orthorhombic AlSi3AgGeS10 [Pca2_1] / ML-r2SCAN+rVV10 / bulk modulus: 23.1 GPa
rhombohedral SnIn3Er2La6 [R3m] / ML-r2SCAN+rVV10 / bulk modulus: 47.4 GPa
monoclinic TiHf3C4 [C2/m] / ML-r2SCAN / bulk modulus: 247 GPa
Cs3Zr15Sb2AsPb6 [P63/mcm] / ML-r2SCAN / bulk modulus: 46.7 GPa